Estimates, from a fitted model

# ML-estimated band gap [eV]; ML-estimated volume per atom [Å³ per atom]
In₀.₉Ga₀.₁As₀.₀₈P₀.₉₂ = 1.39, 25.1
Na3ScZn2P2Se10 = 2.11, 25.2
SiPdAs = 0.85, 16.90
CaScCuS₃ = 2.18, 19.01
Na0.32Li7.68N2Te = 2.83, 12.65
Mg₀.₈₇Mn₀.₁₃GeN₂ = 3.34, 11.94
KNbSiO₅ = 3.92, 13.98
Cu₂Mo₃O₈ = 0.56, 10.92
La₆Ba₂MgO₁₂ = 4.97, 16.15
Cd₀.₅Zn₀.₅O (space group Fm3̄m) = 2.85, 11.48
CuFe₀.₉Mn₀.₁O₂ (space group R3̄m) = 1.27, 11.29
Mg₂Cd₃W₃Se₁₁ = 1.48, 24.8
Ca₃SiHg₂Te₂O₈ = 2.67, 17.30
Ca2InSbO6 = 4.03, 12.45
Cu₂Ni₀.₉₆Fe₀.₀₄SnSe₄ = 1.08, 22.3
GaN₀.₈₈As₀.₁₂ = 2.34, 12.50
MgTi₂(TaO₅)₂ = 3.55, 11.11
NaSbAu₆O₁₁ = 1.71, 13.48
Sr₀.₂Ba₁.₈AlH₇ = 3.50, 13.83
HgH₃(SeO₃)₂ = 4.01, 12.46
CsO6Ti1.06W0.94 (space group Fd-3m) = 3.16, 15.30
Ba₃Gd₂Al₄S₁₂ = 3.81, 24.8
Zr₂Y₂O₇ = 4.80, 13.08
CaHfH6 = 2.67, 8.98
Ti0.32C7.68H6S2 = 1.99, 12.08
Cs₂Se = 3.26, 44.1
CS₁.₂Te₀.₈ = 2.75, 28.3
K2WBr6 = 1.53, 31.2
Na2CdGe2Se0.18S5.82 = 2.77, 24.2
Sc(CuS)₃ = 1.14, 16.47
AgHg1.8Zn0.2AlTe4 = 0.81, 31.0
K₃GaAs₂ = 1.12, 32.1